These calculated values have been blurred a little, so none is exact

* HfO2 [Pca21], lanthanum in place of one hafnium atom paired with nitrogen substituting for oxygen: approximate HSE06 (remark: La_Hf–N_O(+4) has rearranged away from the named sites; La_Hf–N_O(+4) may not be converged) +4/+2 level relative to the VBM 1.34 eV